Machine-learned estimates follow: all values approximate what the named method would give, and none is a calculation or measurement. Some random noise has been added.

Within ML-predicted DFT (r2SCAN), the dopant segregation energy for Se on the Si sublattice at the cadmium/silicon(001) interface (remark: an idealized interface) comes to about -2.6 eV.
[ML-predicted hybrid DFT (HSE06)] The binding energy (positive if they attract) (between neutral defects) for the complex formed by a substitutional Cl impurity at the N site and a substitutional Y impurity at the Ga site (Cl_N–Y_Ga) in wurtzite GaN (P63mc) is 1.1 eV.
The ML-predicted DFT (r2SCAN) number for the relaxed adhesion energy (work per area to split the interface, minimized over which surface keeps the impurity) of lithium niobate (11-20) coated with tin(100), with C at a coverage of 1.08 ML at the boundary (remark: not checked against measurements) is 0.57 J/m2.
At the ML-predicted hybrid DFT (HSE06) level, the binding energy (positive if they attract) (between neutral defects) for the Zn_i-Se_O complex in quartz-type germanium(IV) oxide is -0.3 eV.
Checked the ML-predicted DFT (r2SCAN) dopant segregation energy (positive if the dopant prefers the semiconductor interior to every interface site) for Ru at an interstitial site at the Sr5Ge3/silicon(110) interface (remark: an idealized interface) and got -2.4 eV.
We report the ML-predicted hybrid DFT (HSE06) pair binding energy for neutral pair from neutral constituents (> 0 is attractive) for a silicon–oxygen defect pair (Si_S–O_i) in 2H-MoS2 as 2.0 eV.
The value we adopt for the ML-predicted hybrid DFT (HSE06) complex binding energy (sum of the two neutral formation energies minus that of the neutral pair) of one Nb atom adsorbed on the sheet in the first coordination shell of a single Pd atom replacing Te in monolayer molybdenum ditelluride is 0.82 eV.
Evaluating the relaxed work of adhesion for rutile-type titanium dioxide (100) coated with chromium(110), with Cr at 0.17 monolayer coverage at the boundary (remark: not checked against measurements) with ML-predicted DFT (r2SCAN) gives 1.3 J/m2.
Density functional theory with ML-predicted hybrid DFT (HSE06) puts the trapping energy (energy released when the neutral cluster binds one more neutral interstitial) for a vacancy with two Te on neighbouring lattice sites in diamond-cubic Ge (Fd-3m) with the Zn interstitial attached at 3.05 eV.
For a system consisting of indium(101) in contact with tellurium dioxide (101) across an interface containing 11.6 atoms of H per square nanometre (remark: not checked against measurements), the ML-predicted DFT (r2SCAN) work of separation after relaxation is 0.1 J/m2.
According to ML-predicted DFT (r2SCAN), the solute segregation energy (energy with the dopant at its preferred interface site less that with it in the semiconductor) for substitutional Te at the interface of silicon(001) with an overlayer of lanthanum hexaboride (remark: an idealized interface) equals -2.7 eV.
With the ML-predicted DFT (r2SCAN) functional, the work of separation (relaxed separated slabs minus the joined interface, per unit area, with the impurity on its preferred side) for bismuth(0001) bonded to W-terminated ditungsten boride (001) with S at a dose of 1.4e15 cm^-2 in between (remark: not checked against measurements) works out to 0.28 J/m2.
Next is a pair made of a bismuth substitutional on oxygen and a nitrogen substitutional on oxygen (Bi_O–N_O) in rutile O₂Ti, where ML-predicted hybrid DFT (HSE06) puts the Eb (neutral pair from neutral constituents, energy released on pairing) at 2.2 eV.
Next is Ca on W's site next to Ca on W's site in 2H-WSe2 (P63/mmc), where ML-predicted hybrid DFT (HSE06) puts the pair binding energy (neutral pair from neutral constituents, > 0 is attractive) at 0.9 eV.
We report the ML-predicted hybrid DFT (HSE06) E_bind for neutral pair from neutral constituents (energy cost of separating the pair) for the aluminum–gallium complex (Al(Zn)–Ga(Zn)) in zinc-blende ZnS as 0.52 eV.
The ML-predicted DFT (r2SCAN) result for the relaxed separation energy per unit area of the ruthenium aluminide (110)-on-niobium monoboride (111) interface carrying H impurities at 6.5e14 cm⁻² (remark: not checked against measurements) is about 2.96 J/m2.
For As on a host lattice site located at the germanium(110)/iron germanide boundary (remark: an idealized interface), we find the ML-predicted DFT (r2SCAN) dopant segregation energy to be -1.4 eV.
